The following values are all machine-learning estimates of the named functional's results, rather than calculations or measurements. Some random noise has been added.

In the ML-predicted r2SCAN+rVV10 description of Ir(001) deposited over B impurities at 4.1e14 cm⁻² on Ta2O5(110) (remark: this method failed a lab check: a work of adhesion's change between two substrates), the relaxed work of separation is about 1.29 J m-2.
Within ML-predicted r2SCAN+rVV10, the relaxed film-substrate work of separation for Ir(111) bonded to baddeleyite-structured ZrO2(001) with 11.2 atoms of H per square nanometre in between (remark: this method failed a lab check: a work of adhesion's change between two substrates) comes to about 0.7 J m-2.
Note that the ML-predicted r2SCAN work of separation after relaxation for Rh(001) deposited over an amount of N equivalent to 0.92 ML on 4H-structured SiC(10-10) (remark: not checked against measurements) is 2.0 J m-2.
For reference, the ML-predicted r2SCAN+rVV10 work of separation for the TiAl(101)/polar orthorhombic hafnia-structured HfO2(210) junction incorporating Si at a dose of 3.5e14 cm^-2 (remark: this method failed a lab check: a work of adhesion's change between two substrates) is 1.3 J m-2.
[ML-predicted r2SCAN+rVV10] The film-substrate work of separation (including relaxation, with the impurity remaining on the surface where it is more stable) for tetragonal zirconia-structured HfO2(101) covered first with a sheet density of 1.1e15 S atoms per cm² and then with Ir(111) (remark: this method failed a lab check: a work of adhesion's change between two substrates) is about 0.58 J m-2.
